Compound, Method, Remark, Effective work function [eV]
La/a-SiO2, ML-DFT-r2SCAN, a learned potential made the glass; this method failed a lab check, 3.18
"crystalline Pt3Au/a-HfSiO4, with 2 O/nm² at the interface", ML-DFT-r2SCAN, a learned potential made the glass; this method failed a lab check, 6.10